- Na2MgSiSe4 (P-1): ML-r2SCAN E_f -1.11 eV per atom
- YZnSi3 (P2/m): ML-r2SCAN E_f -0.34 eV per atom
- ZnW2O5 (Immm): ML-r2SCAN E_f -1.80 eV per atom
- Sr3ZnSe4 (P-43m): ML-r2SCAN+rVV10 E_f -1.67 eV per atom